the ZrSiSe/single-layer ZrS2 junction was studied in ML-r²SCAN+rVV10, where its unrelaxed work of separation W_sep equals 0.26 J m-2.
Within ML-r2SCAN, amorphous Si96La4 oxynitride with 30% N (remark: a learned potential made the glass) is found to have a low-frequency dielectric constant of 5.91.
La2TeSbO8 (space group Cmmm) was studied in ML-r²SCAN+U, where its estimated band gap equals 0.00 eV.
Within ML-r2SCAN, amorphous SiO2/HfO2 with an oxide layer of 50% Pr and 50% Ta (remark: a learned potential made the glass; this method failed a lab check; the HfO2 is largely crystalline) is found to have a change in threshold voltage of -0.326 V.
a-Ta0.74Si0.19Y0.07O2.33 was studied in ML-r²SCAN+rVV10 (remark: a learned potential made the glass), where its formation energy equals -3.06 eV/atom.
Within an ML model of a learned potential, amorphous silicon tantalum oxynitride (Ta/(Si+Ta) = 0.11, N/(N+O) = 0.36) is found to have a ρ of 3.28 g/cc.
Within ML-HSE06, IrZnLiSrF8 (space group P312) is found to have an estimated band gap of 4.77 eV.
The (10-10) surface of TmFe3Si2 (space group P6/mmm) was studied in ML-RPBE, where its ΔE_N (RPBE) equals -1.36 eV.
Within ML-r2SCAN, a NiSc3/a-HfO2 gate stack (remark: a learned potential made the glass; this method failed a lab check) is found to have an EWF of 3.34 eV.
amorphous lanthanum silicon hafnium oxynitride (Si/(La+Si+Hf) = 0.31, Hf/(La+Si+Hf) = 0.15, N/(N+O) = 0.39) was studied in ML-r²SCAN+rVV10 (remark: a learned potential made the glass), where its E equals 94 GPa.
Within ML-r2SCAN, MoRh6Pt2 (space group C2/m) is found to have a plasma frequency of 4.70 eV.
Within ML-HSE06, a neutral oxygen vacancy in TiSiPrAsO8 (space group P31) (O-rich) is found to have a formation enthalpy of 2.07 eV.